Estimates from a network trained on simulations for possibly hypothetical materials:

We ran ML-r²SCAN+rVV10 on the (10-11) surface of MgGe2Te2 [P-3m1] and found that its surface energy is 0.5 J/m2.

We ran ML-r²SCAN+U on the (100) facet of copper tin oxide (CuSn$_2$O$_5$) [C2/c] and found that its surface energy is 1.1 J/m2.

When the (001) surface of Y2MgAs2Te [P4/nmm] is calculated with ML-r2SCAN, the surface energy is 0.2 J/m2.

When the (110) facet of In$_2$Ge$_3$O$_6$(TeO$_3$)$_2$ [P2$_1$3] is calculated with ML-r2SCAN, the surface energy is 0.8 J/m2.

When the (112) facet of MnAgAu$_2$ intermetallic [I$\bar{4}$m2] is calculated with ML-r²SCAN+rVV10, the surface energy is 1.4 J/m2.

When the (001) facet of strontium lanthanum cadmium sulfide (SrLa$_2$CdS$_5$) [I4/mcm] is calculated with ML-r²SCAN+rVV10, the surface energy is 0.8 J/m2.

We ran ML-r2SCAN on the (11$\bar{2}$1) facet of ruthenium carbide (Ru$_3$C) [P6$_3$22] and found that its surface energy is 2.3 J/m2.

We ran ML-r2SCAN on the (10$\bar{1}$2) facet of Mg$_3$Al$_{10}$ intermetallic [P6$_3$/mmc] and found that its surface energy is 0.8 J/m2.

We ran ML-r2SCAN on the (110) facet of lithium scandium gallium oxide (Li$_2$ScGaO$_4$) [I$\bar{4}$] and found that its surface energy is 1.2 J/m2.

When the (001) facet of La$_2$MnGa intermetallic [P4/nmm] is calculated with ML-r2SCAN, the surface energy is 0.5 J/m2.

When the (010) surface of Dy3TlS2 [Immm] is calculated with ML-r²SCAN+rVV10, the surface energy is 0.9 J/m2.

We ran ML-r2SCAN on the (11$\bar{2}$0) facet of manganese vanadium oxide (Mn$_3$V$_2$O$_6$) [P6$_3$cm] and found that its surface energy is 1.2 J/m2.